1. orthorhombic CsSb2I7 (#42): ML-DFT-r2SCAN high-frequency dielectric constant 6.56
2. amorphous Si0.55Mg0.45O1.108N0.295: ML-DFT-r2SCAN (remark: a learned potential made the glass) ΔE_f -2.50 eV/atom